{"formula": "SrLaAsSe", "sg": "R3m, no. 160", "case": "F replacing Se (FSe)", "xc": "ML-HSE06 hybrid DFT", "remark": "further charges may be stable", "(0/+1) charge transition level above the VBM [eV]": 1.3}
{"formula": "CaIn2P2 (0001) with a Tb (0001) overlayer, coincidence cell 2", "xc": "ML-r2SCAN+rVV10", "remark": "this method failed a lab check", "interface separation energy [J/m²]": 2.6}